At the ML-DFT-r2SCAN level, the (001) surface of Ti5Ag3 (P4/nmm) shows an E<sub>vac</sub> − E<sub>F</sub> of 3.86 eV.
According to ML-HSE06+D3, GeF<sub>4</sub> (P2<sub>1</sub>2<sub>1</sub>2<sub>1</sub>, orthorhombic) has a predicted band gap of 7.67 eV.
At the ML model of the study of a defect (r2SCAN+rVV10, against HSE06's band edges) level, Be replacing Cl in hafnium molybdenum chloride (HfMo<sub>3</sub>Cl<sub>10</sub>) (C2/m, monoclinic) (remark: further charges may be stable) shows a ΔH<sub>f</sub> of the defect at E<sub>F</sub> = E<sub>VBM</sub> + E<sub>g</sub>/2 in its most favorable growth limit of 3.19 eV.
At the ML-r2SCAN+rVV10 level, amorphous W67Ta19Nb8Ti6 oxide (remark: a learned potential made the glass) shows a mass density of 5.47 g/cm^3.
At the ML-DFT-r2SCAN level, ZrOs<sub>2</sub> deposited on Cd<sub>2</sub>SeTe (001) shows an interfacial energy σ of 0.56 J m⁻².
At the ML-HSE06+SOC level, Al0.8125Ga0.1875P/AlAs0.75Sb0.25 on GaAs(001) (remark: this method failed a lab check) shows a conduction band discontinuity ΔE<sub>c</sub> (positive if higher in AlAs<sub>0.75</sub>Sb<sub>0.25</sub>) of 0.30 eV.
At the ML-DFT-r2SCAN level, Y3Lu3Zn8Au4 (P6/mmm) shows a formation energy per atom of -0.60 eV atom⁻¹.
According to ML-DFT-r2SCAN, the Ti-Ga-Rh-Au compound Ti<sub>3</sub>Ga<sub>3</sub>Rh<sub>7</sub>Au (P-6c2, hexagonal) has a compression modulus of 210 GPa.
At the ML-r2SCAN+rVV10 level, amorphous La65Ga24P11 oxide (remark: a learned potential made the glass) shows a mass density of 5.70 g/cm^3.
According to ML-DFT-HSE06, Al replacing Mg in ordered Mg<sub>0.8</sub>Zn<sub>0.2</sub>O (C2/m, monoclinic) (remark: further charges may be stable) has a (1+/0) charge transition level above the VBM of 5.47 eV.
At the ML-DFT-r2SCAN level, MgZn<sub>18</sub>In<sub>7</sub>Fe<sub>7</sub>O<sub>40</sub> (P6<sub>3</sub>/mmc, hexagonal) shows a static k value of 12.2.
According to ML-r2SCAN+rVV10 with HSE06 band edges, ML phosphorene in contact with Sb (0001) (remark: this method failed a lab check) has an electron injection barrier of 0.54 eV.